Machine-learning estimates, not calculations

1. polar orthorhombic HfO2, nearest-neighbor pair of N replacing an O atom and As in place of one Hf atom: ML-predicted HSE06 (remark: shallow levels aren't counted) transition level above valence band (-2/-4) 5.14 eV
2. α-quartz SiO2 (space group P3221), one Ga atom in place of a host Si atom paired with the Fe_i defect at nearest-neighbour distance: estimated HSE06 defect-pair binding energy for Ga_Si(-1) + Fe_i(0) → Ga_Si–Fe_i(-1) 0.29 eV